Machine-learning estimates, not calculations

Compound  Space group  System  Functional  Remark  Result
cubic Sc2O3  Ia-3  Ga on O's site next to Sn on Sc's site  ML-HSE06  shallow levels aren't counted  thermodynamic -1/-2 level above the valence band 4.72 eV
silicon  -  extra, interstitial K atom beside a Fe interstitial  ML-HSE06  -  binding energy (Fermi level at mid-gap) 0.02 eV
InP  F-43m  Al on the In site paired with a In vacancy carrying total charge -3, zinc-blende  ML-predicted r2SCAN  -  rate-limiting migration barrier 2.28 eV
hexagonal GeO2  -  one Sn atom in place of a host Ge atom with Ti at a site normally held by Ge as its nearest neighbour  ML-predicted HSE06  shallow levels aren't counted  +1/0 level, VBM-referenced 0.44 eV
alpha-quartz SiO2  P3221  Sn_Si-K_i complex  ML-estimated HSE06  shallow levels aren't counted  +1/-1 level, VBM-referenced 4.98 eV
4H-silicon carbide  -  complex formed by silver on the silicon site and vanadium on the silicon site  estimated HSE06  -  binding energy Eb for Ag_Si× + vanadium_Si• -> (Ag_Si–vanadium_Si)• (positive if bound) 0.43 eV
wurtzite AlN  -  one H atom in an interstitial position adjacent to La substituting for Al  ML-predicted HSE06  -  neutral binding energy 0.27 eV
germanium  -  nearest-neighbor pair of a K atom at an interstitial site and a Ga atom occupying a Ge site  ML-estimated HSE06  -  defect-pair binding energy for Ga_Ge(-1) + K_i(+1) → Ga_Ge–K_i(0) 0.42 eV
crystalline InGaZnO4, with Ga and Zn ordered in rows  -  substitutional Re on the Zn site paired with the Sc-on-In substitution at nearest-neighbour distance  estimated HSE06  shallow levels aren't counted  thermodynamic +2/+1 level above the valence band 2.62 eV
monoclinic HfO2  -  complex of Be substituting for Hf and Sr occupying one Hf site at nearest-neighbour separation  ML-predicted HSE06  -  complex binding energy for total charge -1 2.15 eV
CuAu-I ordered InGaAs2  P-4m2  Ba on Ga's site next to Mn on In's site, an ordered alloy  estimated HSE06  -  binding energy (positive if they attract) (between neutral defects) 0.58 eV
TiN  -  substitutional P on the Ti sublattice diffusing with a Ti vacancy, rock-salt  ML-estimated r2SCAN  -  migration enthalpy 3.44 eV
α-Al2O3  -  nearest-neighbour pair of Be at a site normally held by Al and Hf on the Al sublattice  estimated HSE06  -  binding energy at E_F = the valence band's top -0.32 eV
alpha-GaN  -  S at a N site paired with Te replacing a N atom  estimated HSE06  -  fixed-charge binding energy for S_N(+1) + Te_N(+1) → S_N–Te_N(+2) -0.39 eV
MgO  -  Co(i) in the +2 charge state, rock-salt  surrogate HSE06  -  energy barrier for diffusion (excluding formation) 0.56 eV
beta-Ga2O3  C2/m  first-neighbour pair formed by the Be_i defect and one W atom in place of a host Ga atom  ML-predicted HSE06  -  fixed-charge binding energy for W_Ga(0) + Be_i(0) → W_Ga–Be_i(0) 0.45 eV
monoclinic ZrO2  P21/c  complex of arsenic replacing a zirconium atom and scandium substituting for zirconium  estimated HSE06  shallow levels aren't counted  transition level above valence band (-2/-4) 4.78 eV
bulk 2H-MoS2  -  Cl_S-In_Mo pair  ML-predicted HSE06  -  binding energy of the -1 complex 1.36 eV
rhombohedral LaAlO3  R-3c  phosphorus substituting for lanthanum next to silicon in place of one aluminum atom  ML-estimated HSE06  shallow levels aren't counted  transition level above valence band (-1/-2) 4.8 eV
YOF  R-3m  Sb_i in the -1 charge state, rhombohedral  estimated HSE06  -  kinetic barrier to long-range diffusion 1.17 eV
GaP  F-43m  vacancy-assisted Br on P sites (with V_P) carrying total charge -1, zinc-blende  estimated r2SCAN  -  migration barrier 2.89 eV
diamond  -  Pt interstitial with charge +1  ML-predicted r2SCAN  -  migration barrier 3.59 eV
zinc-blende AlAs  F-43m  nearest-neighbor pair of a Mn_i interstitial and a H interstitial  surrogate HSE06  -  defect-pair binding energy for H_i(-1) + Mn_i(+1) → H_i–Mn_i(0) 1.18 eV
rock-salt ZrN  -  Re_Zr bound to a nearest-neighbour Zr vacancy  ML-predicted r2SCAN  -  activation energy for migration 4.09 eV
GaAs  F-43m  W_i carrying total charge +1, zinc-blende  ML-HSE06  -  hopping barrier for long-range diffusion 1.2 eV
BN  -  interstitial Ca carrying total charge +2, zinc-blende  estimated HSE06  -  activation energy for migration 2.04 eV
cubic Y2O3  Ia-3  nearest-neighbour configuration of the Ge-on-Y substitution and substitutional Mn on the Y site  estimated HSE06  -  binding energy, neutral complex from neutral partners 2.36 eV
In2O3  Ia-3  In-site Li with an adjacent In vacancy [-5], bixbyite  surrogate r2SCAN  -  energy barrier for diffusion (excluding formation) 1.62 eV
wurtzite ZnO  -  Lu_Zn-K_i complex  estimated HSE06  -  fixed-charge binding energy for Lu_Zn(+1) + K_i(+1) → Lu_Zn–K_i(+2) -0.45 eV
cuprite Cu2O  -  Ge on Cu's site next to interstitial K  ML-HSE06  -  binding energy with pair and constituents neutral 1 eV
TaC  Fm-3m  interstitially diffusing F, rock-salt  surrogate r2SCAN  -  diffusion barrier 1.43 eV
β-Si3N4  -  empty N lattice site directly beside the Fe-on-Si substitution  ML-estimated HSE06  -  complex binding energy, Fe_Si(+1) + v_N(+1) → Fe_Si–v_N(+2) 2.32 eV